ML estimates:

Within ML-r2SCAN + spin-orbit coupling, ThCl₂ (thorium dichloride) (P6₃/mmc, #194) is found to have a linear spin-splitting coefficient for holes of 0.0000 eV Å.
Pt₅VLi₄ (P4/mmm, #123) was studied in ML-r²SCAN (remark: probably metallic, and in good metals electrons carry most of the heat), where its minimum lattice thermal conductivity κ_min equals 0.800 W/m·K.
Within ML-r2SCAN+U, GaVCl6 (P-3) (at 300 K) is found to have a c-axis phonon thermal conductivity kph of 1.31 W/m·K.
ZnLu₂S₄ (Pmm2, #25) was studied in ML-r²SCAN, where its maximum polar-mode LO frequency ωLO equals 366 cm⁻¹.
Within ML-r²SCAN, AlMnCr₄ (P4/mmm, #123) is found to have a spin polarization of the current of 50 %.
Within ML-r²SCAN, Sc₆CSr₂ (C2/m, #12) is found to have a sound velocity vT (shear mode) of 2.71 km s⁻¹.
C6H4O2BiCl (P-1) was studied in ML-r2SCAN+rVV10, where its cohesive energy (E_coh) equals 5.05 eV per atom.
Within ML-r²SCAN, CuBa2S3 (Cc) is found to have a ρ of 4.48 g cm⁻³.